Estimates from a network trained on simulations for real and hypothetical materials (not first-principles results)

With an ML model of a dielectric-dependent hybrid + SOC, we obtain for the BaTi0.25Hf0.75O3/LaScO3 heterojunction on a (001) SrTiO3 substrate (remark: this method failed a lab check) a band offset CBM(LaScO3) − CBM(BaHf0.75Ti0.25O3) of 1.95 eV.

With an ML model of a dielectric-dependent hybrid + SOC, we obtain for the β-Ga1.25Al0.75O3/β-In0.5Al0.5GaO3 heterojunction on a (010) β-Al0.5Ga1.5O3 substrate (remark: this method failed a lab check) a band offset CBM(β-Al0.5In0.5GaO3) − CBM(β-Al0.75Ga1.25O3) of -0.97 eV.